| formula | symmetry | method | remark | maximum zone-center phonon frequency (no LO-TO splitting) [cm-1] |
|---|---|---|---|---|
| SrLa2IrO6(O2) | P2/m, No. 10 | ML-DFT-r2SCAN | without LO-TO splitting | 758 |
| GaGePo | R-3m, No. 166 | ML-DFT-r2SCAN | without LO-TO splitting | 277 |
| Rb4Mn3SbO15 | Pnma, No. 62 | ML-PBE0 | without LO-TO splitting | 1034 |
| CsCuHfTe2S | Cmcm, No. 63 | ML-DFT-r2SCAN | without LO-TO splitting | 300 |
| Sr4OCl6 | P6_3mc, No. 186 | ML-r2SCAN+rVV10 | without LO-TO splitting | 396 |
| SrZnNiF6 | P-31c, No. 163 | ML-r2SCAN+U | without LO-TO splitting | 475 |
| ZnSGaN | P6_3mc, No. 186 | ML-DFT-r2SCAN | without LO-TO splitting | 615 |
| Rb6BaTcCl11 | P2/m | ML-r2SCAN+rVV10 | without LO-TO splitting | 279 |